Surrogate-model predictions

Fm-3m HoTe(100) on Pm-3m Ti3InN(110); ML-r2SCAN+rVV10; work per unit area to separate the interface into two free surfaces 2.2 J m⁻²
P63/mmc Co (0001)/P213 RhSi (111) interface; ML-r2SCAN+rVV10; work per unit area to separate the interface into two free surfaces 3.7 J m⁻²
Pm-3m NdHg(100) on Pm-3m TbHg(110); ML-r2SCAN+rVV10; work per unit area to separate the interface into two free surfaces 2.3 J m⁻²
Fd-3m YIr2 (110)/I4/mmm TiAl3 (112) interface; ML-r2SCAN+rVV10; work per unit area to separate the interface into two free surfaces 4.2 J m⁻²
Fm-3m NdSe (100)/P213 FeSi (100) interface; ML-r2SCAN+rVV10 (remark: this method failed a lab check: work of separation); work per unit area to separate the interface into two free surfaces 2.7 J m⁻²
Fm-3m BaO (100)/I-42d CuAlTe2 (001) interface; ML-r2SCAN+rVV10; work per unit area to separate the interface into two free surfaces 0.4 J m⁻²
Pm-3m TiRu(100) on P63/mmc Pt2B(0001); ML-r2SCAN+rVV10; work per unit area to separate the interface into two free surfaces 4.9 J m⁻²